Task: estimate the ML-DFT-r2SCAN result for K2ZnO2 in I4/mmm.
Answer: ε_inf 2.7

Q: What does ML-DFT-HSE06 give for LaMg2GaTe3O11 in R3?
A: The ε_inf is 3.9.

Task: estimate the ML-DFT-HSE06 result for K6CdO4 in P-1.
Answer: ε_inf 2.9

Q: What does ML-DFT-r2SCAN give for YHF2 in Fm-3m?
A: The r2SCAN high-frequency relative permittivity is 3.1.

Task: estimate the ML-r²SCAN and r²SCAN+rVV10 result for AuC3O3H4Cl in P-1.
Answer: ε_inf 3.0

Q: What does ML-DFT-HSE06 give for PbLa6O4(AsO4)4 in P-1?
A: The ε_inf is 3.6.

Task: estimate the ML-r²SCAN and r²SCAN+rVV10 result for K2GeP2 in Aea2.
Answer: ε_inf 5.5

Q: What does ML-DFT-HSE06 give for GdMnN3 in P-1?
A: The ε_inf is 9.

Task: estimate the ML-r²SCAN and r²SCAN+rVV10 result for Ag2In2SnS6 in C2/m.
Answer: ε_inf 7.3

Q: What does ML-DFT-HSE06 give for Bi2WO6 in Pca21?
A: The ε_inf is 5.3.

Q: What does ML-DFT-HSE06 give for Ca(BF4)F in C2/c?
A: The ε_inf is 1.9.

Q: What does ML-r²SCAN and r²SCAN+rVV10 give for TiSnTe4 in Cmc21?
A: The ε_inf is 16.

Q: What does ML-DFT-HSE06 give for Bi2MgO4 in C2/m?
A: The ε_inf is 4.8.

Q: What does ML-r²SCAN+U and HSE06 give for Sr7Cu8MgO16 in Cm?
A: The ε_inf is 4.8.

Task: estimate the ML-DFT-r2SCAN result for CaInBiO4 in Cmcm.
Answer: ε_inf 4.6

Q: What does ML-DFT-HSE06 give for Li2CaGeO4 in Pc?
A: The ε_inf is 2.8.

Task: estimate the ML-DFT-r2SCAN result for Al2In5Ga3Ag10S20 in R-3.
Answer: ε_inf 6.8

Q: What does ML-DFT-HSE06 give for Ba2ZrO4 in Pbam?
A: The ε_inf is 3.8.

Q: What does ML-DFT-r2SCAN give for SrCaSc2O5 in P21?
A: The r2SCAN high-frequency relative permittivity is 4.1.

Task: estimate the ML-DFT-r2SCAN result for CaWO4 in P4322.
Answer: ε_inf 3.5

Q: What does ML-DFT-r2SCAN give for K2SO4 in Pbcn?
A: The ε_inf is 2.2.

Q: What does ML-DFT-HSE06 give for KSrPS4 in Pnma?
A: The ε_inf is 3.7.

Q: What does ML-DFT-r2SCAN give for FeP4 in P-1?
A: The ε_inf is 16.

Q: What does ML-DFT-r2SCAN give for ScF3 in Pnma?
A: The ε_inf is 2.5.